Compound & Space group & Functional & Result \\
\hline
Ca$_2$NiTl & P$\bar{4}$m2 & ML-r²SCAN, quasi-harmonic to first order & mean linear thermal expansion at 300 K by r2SCAN 19.5 10⁻⁶/K \\
Fe$_5$GeZr & Cmcm & ML-DFT (r2SCAN) & mean linear thermal expansion at 300 K 10.9 ppm/K \\
Ga$_2$O$_{12}$Se$_3$ & R$\bar{3}$ & ML-DFT (r2SCAN) & mean linear thermal expansion at 300 K 8.6 ppm/K \\
FeGeRh$_2$ & Fm$\bar{3}$m & ML-r²SCAN, quasi-harmonic to first order & mean linear thermal expansion at 300 K by r2SCAN 11.0 10⁻⁶/K \\
Ca$_{23}$InO$_{48}$PaW$_7$ & P$\bar{1}$ & ML-r²SCAN, quasi-harmonic to first order & mean linear thermal expansion at 300 K by r2SCAN 9.0 10⁻⁶/K \\
Ca$_2$O$_8$Zn$_3$ & C2/m & ML-r²SCAN, quasi-harmonic to first order & mean linear thermal expansion at 300 K by r2SCAN 10.1 10⁻⁶/K \\
Al$_3$GaSnZr$_3$ & R$\bar{3}$m & ML-DFT (r2SCAN) & mean linear thermal expansion at 300 K 10.1 ppm/K \\
AlPd$_2$Sr & Pnma & ML-r²SCAN, quasi-harmonic to first order & mean linear thermal expansion at 300 K by r2SCAN 14.5 10⁻⁶/K \\
Ga$_2$Mg$_2$O$_5$ & Ima2 & ML-DFT (r2SCAN) & mean linear thermal expansion at 300 K 8.3 ppm/K \\
Au$_4$Ti$_2$Zr & I4/mmm & ML-r²SCAN, quasi-harmonic to first order & mean linear thermal expansion at 300 K by r2SCAN 10.7 10⁻⁶/K \\
SiB2O5 & Cmcm & ML-r²SCAN, quasi-harmonic to first order & mean linear thermal expansion at 300 K by r2SCAN 3.9 10⁻⁶/K \\
B$_{15}$InNa$_{16}$Se$_{32}$ & I$\bar{4}$ & ML-r²SCAN, quasi-harmonic to first order & mean linear thermal expansion at 300 K by r2SCAN 17.9 10⁻⁶/K \\
Ca7Bi4 & C2/m & ML-r²SCAN, quasi-harmonic to first order & mean linear thermal expansion at 300 K by r2SCAN 17.7 10⁻⁶/K \\
Li6MgBr8 & Fm-3m & ML-r²SCAN, quasi-harmonic to first order & mean linear thermal expansion at 300 K by r2SCAN 37.4 10⁻⁶/K \\
Bi$_2$Te$_3$ & P$\bar{3}$c1 & ML-r²SCAN, quasi-harmonic to first order & mean linear thermal expansion at 300 K by r2SCAN 14.4 10⁻⁶/K \\
C$_3$Ge$_3$Hf$_2$Ti$_4$ & P6$_3$/mmc & ML-r²SCAN, quasi-harmonic to first order & mean linear thermal expansion at 300 K by r2SCAN 7.8 10⁻⁶/K \\